Rough figures, taken from calculations and perturbed at random

- cubic BN, missing N atom: approximate HSE06 (remark: v_N can rearrange into a lower defect) charge transition level (0/-1) below the conduction band minimum 1.09 eV